Estimates for ideal, clean interfaces

At the ML-estimated r²SCAN+rVV10 level, Fdd2 Sr3As4 (110) on Fm-3m SrS (100) shows a work of separation of 0.57 J/m2.
According to ML-estimated r²SCAN+rVV10, Pm-3m Pd3Sn (100) on Cmcm ZrSi2 (010) has a work of separation of 4.36 J/m2.
At the ML-estimated r²SCAN+rVV10 level, P-42_1m BaTe3 (001) on P4_12_12 SiO2 (001) shows a work of separation of 1.42 J/m2.
According to ML-estimated r²SCAN+rVV10, P-6m2 ZrTe (10-10) on P4_2/mnm Ti2N (210) has a work of separation of 1.74 J/m2.
According to ML-estimated r²SCAN+rVV10, I4/m Nb5Te4 (110) on P-43m Cu3VS4 (110) (remark: this method failed a lab check: work of separation) has a work of separation of 0.91 J/m2.
At the ML-estimated r²SCAN+rVV10 level, Mo2N (101) with an AgMg (110) overlayer (remark: this method has passed no lab check, and failed one on pairs that react) shows a work of separation of 2.72 J/m2.
According to ML-estimated r²SCAN+rVV10, Imm2 Cu2SnTe3(010) on Immm Rb2PtS2(001) (remark: this method failed a lab check: work of separation) has a work of separation of 0.39 J/m2.
At the ML-estimated r²SCAN+rVV10 level, 4H SiC (10-10) on Imma BaPbO3 (110) shows a work of separation of 2.84 J/m2.
According to ML-estimated r²SCAN+rVV10, Pnma HfSi (001) on Cc Ga2Se3 (010) (remark: this method failed a lab check: work of separation) has a work of separation of 1.26 J/m2.
At the ML-estimated r²SCAN+rVV10 level, Pbca PdSe2 (001) on P-3m1 CaCd2As2 (10-11) shows a work of separation of 0.53 J/m2.
According to ML-estimated r²SCAN+rVV10, P-3m1 MgBe2N2 (10-11) on C2/m ZnV2O6 (001) has a work of separation of 1.24 J/m2.
According to ML-estimated r²SCAN+rVV10, Pm-3m YPt3 (110) on Im-3m W (110) has a work of separation of 5.13 J/m2.
According to ML-estimated r²SCAN+rVV10, I-4 Ni3P (110) on R-3m TlBiS2 (10-14) (remark: this method failed a lab check: work of separation) has a work of separation of 1.35 J/m2.
According to ML-estimated r²SCAN+rVV10, Cmcm SrSn (111) on P6/mmm YB2 (10-11) has a work of separation of 1.37 J/m2.
According to ML-estimated r²SCAN+rVV10, I4/mcm Ta2Ni(110) on P-6m2 MoP(10-10) has a work of separation of 4.52 J/m2.
According to ML-estimated r²SCAN+rVV10, Fd-3m LaNi2 (111) on Fm-3m ThN (100) has a work of separation of 1.54 J/m2.
According to ML-estimated r²SCAN+rVV10, P6/mmm VB2 (10-11) on I4/mmm Pt2Si (101) has a work of separation of 2.45 J/m2.
According to ML-estimated r²SCAN+rVV10, BaSO4 (100) with an Al3Sc (111) overlayer (remark: this method failed a lab check: a work of adhesion's change between two substrates) has a work of separation of 0.69 J/m2.
At the ML-estimated r²SCAN+rVV10 level, P-62m CaAgAs (10-10) on I4/mmm K2HgO2 (110) shows a work of separation of 0.95 J/m2.
At the ML-estimated r²SCAN+rVV10 level, P6_3/mmc TaS2 (0001) on Pa-3 PdAs2 (100) shows a work of separation of 0.67 J/m2.
According to ML-estimated r²SCAN+rVV10, P6_3mc MoN (10-10) on I-42d AgGaS2 (101) (remark: this method failed a lab check: work of separation) has a work of separation of 1.45 J/m2.
According to ML-estimated r²SCAN+rVV10, Cmcm TiSi2 (010) on I4/m Nb5Te4 (110) has a work of separation of 1.81 J/m2.
At the ML-estimated r²SCAN+rVV10 level, Pnma PtGe (001) on P6_3/mmc Co (10-11) shows a work of separation of 3.05 J/m2.
According to ML-estimated r²SCAN+rVV10, P213 CoSi(110) on Pm-3m FeRh(110) has a work of separation of 3.76 J/m2.